{"compound": "CsBiTe₂", "space_group": "R3̄m", "system": "(213̄4) facet, from the bulk band edges", "method": "ML-r²SCAN+rVV10", "ionization energy [eV]": 4.5}
{"compound": "interface of Ga₀.₈₁₂₅Al₀.₁₈₇₅As with GaSb₀.₀₆₂₅As₀.₉₃₇₅ on a (001) InP substrate", "method": "ML-HSE06 with spin–orbit coupling", "remark": "this method failed a lab check", "hole barrier from the first layer into the second [eV]": -0.2}
{"compound": "MgZn6V12O24", "space_group": "P1", "system": "(100) surface, from the bulk band edges", "method": "ML-r²SCAN+U", "ionization energy [eV]": 4.0}
{"compound": "ordered Mg₀.₇₅Zn₀.₂₅Se", "space_group": "P4̄3m", "method": "ML-r²SCAN+rVV10", "mean electron mass [m_e]": 0.21}